{"formula": "K4ThO4", "sg": "P-421c", "xc": "ML-DFT-r2SCAN", "energy separation between the two lowest conduction bands [eV]": 1.5}
{"formula": "LiBO2", "sg": "R-3c", "xc": "ML-DFT-r2SCAN", "energy separation between the two lowest conduction bands [eV]": 1.0}
{"formula": "tetragonal LiLa2CsO2Se2", "sg": "No. 115", "xc": "ML-DFT-r2SCAN", "energy separation between the two lowest conduction bands [eV]": 0.1}
{"formula": "Cs12Rb3NaP8O28", "sg": "P-1", "xc": "ML-DFT-r2SCAN", "energy separation between the two lowest conduction bands [eV]": 0.7}
{"formula": "monoclinic NbVRu2Sb2", "sg": "No. 6", "xc": "ML-DFT-r2SCAN", "energy separation between the two lowest conduction bands [eV]": 0.1}
{"formula": "monoclinic Ca7Ti2NbN9", "sg": "No. 6", "xc": "ML-DFT-r2SCAN", "energy separation between the two lowest conduction bands [eV]": 0.4}
{"formula": "trigonal K2NaPtH6", "sg": "No. 164", "xc": "ML-DFT-r2SCAN", "energy separation between the two lowest conduction bands [eV]": 1.7}
{"formula": "triclinic C15H10ClMoO2", "sg": "No. 2", "xc": "ML-r²SCAN+rVV10", "energy separation between the two lowest conduction bands [eV]": 0.1}